# Properties predicted by machine learning (not simulated directly)

ML-DFT-r2SCAN predicts that ScLu2SbS6 (space group P2_1/m) has a predicted band gap of 1.42 eV. ML-r²SCAN+rVV10 predicts that Li5Nb5Rh5Tl2In3 (space group C2) has a predicted band gap of 0.77 eV. ML-r²SCAN+rVV10 predicts that RbNaAuSb (space group Pmmn) has a predicted band gap of 0.91 eV. ML-r²SCAN+rVV10 predicts that Ac4LaIrSe2Cl5 (space group P-3m1) has a predicted band gap of 0.00 eV.